formula; space group; theory; universal anisotropy index A^U
Zr2Ni3CuSi2; P3m1; ML-r2SCAN; 0.087